crystal	method	remark	interfacial work of separation [J m-2]
cubic Pt(111) on hexagonal CaAgAs(0001)	ML-r²SCAN+rVV10	this method failed a lab check	2.40